# Machine-learning estimates for real and hypothetical materials (not first-principles results)

According to ML-r2SCAN, ruthenium dissolved at low concentration in Zr (P6₃/mmc, no. 194) has an enthalpy of dissolution of the solute from its elemental form of 0.43 eV. At the ML-HSE06+SOC level, the GaAsSb (Sb content 93.75%)–GaAsP (P content 62.5%) heterointerface on a (001) GaAs substrate (remark: this method failed a lab check) shows a VBM of GaAs₀.₀₆₂₅Sb₀.₉₃₇₅ relative to GaAs₀.₃₇₅P₀.₆₂₅ of 1.24 eV. At the ML-HSE06 level, W vacancy in In2WN4 (Pnma) (remark: further charges may be stable) shows an acceptor ionization energy (0/−1) of 2.38 eV. According to ML-r2SCAN, the (100) surface of Hg6In2Se9 (P-4n2) has an E_vac − E_VBM of 5.69 eV. At the ML-r2SCAN with HSE06 band edges level, substitutional Hg on the B site (HgB) in dolomite-type MgSn(BO₃)₂ (in the growth regime where the defect forms most readily) (remark: further charges may be stable) shows a formation energy (E_F = E_g/2) of 4.16 eV. At the ML-r2SCAN+rVV10 level, Ba₂SrGa (Cmcm, no. 63) shows a predicted energy band gap of 0.00 eV. At the ML-r2SCAN+rVV10 level, the (1 0 0) GaZr₄Hf₄Se₄ surface (F-43m, no. 216) shows an electron work function of 3.63 eV. At the ML-r2SCAN+U level, TiRhNbSe₆ (Pm, no. 6) shows an intraband plasma frequency of 0.97 eV. At the ML-HSE06 level, RaSiTeSe₂ (Pnma, no. 62) shows an ε_inf of 5.87. At the ML-r2SCAN level, the (01-12) B₄N surface (R-3m, no. 166) shows an E_vac − E_VBM of 5.60 eV. According to ML-HSE06, Y3GaS2 (Immm) has a predicted energy band gap of 0.00 eV. At the ML model of the study of a defect (r2SCAN, against HSE06's band edges) level, a H interstitial (Hᵢ) in ordered Mg₀.₂₅Hg₀.₇₅Te (P-4m2, no. 115) (remark: further charges may be stable) shows a defect formation energy E_f (E_F at midgap, most favorable chemical potentials) of 1.30 eV. According to ML-r2SCAN+rVV10, NbC (100)/monolayer MoSi₂N₄ has an unrelaxed separation energy per unit area of 0.46 J m⁻². According to ML-r2SCAN, Mg₅Sc₃ (P6₃/mcm, no. 193) has an intraband plasma frequency of 2.64 eV. At the ML-r2SCAN level, Fe₃Pd₁₂Zn (P4/mmm, no. 123) shows an electron-phonon resistivity at 300 K of 11.1 μΩ cm. At the ML-r2SCAN level, the Ag–Zr antisite pair in Zr₅Ag₄ (P6₃/mcm, no. 193) (charge: 0) shows a formation energy of a close antisite pair of 0.84 eV.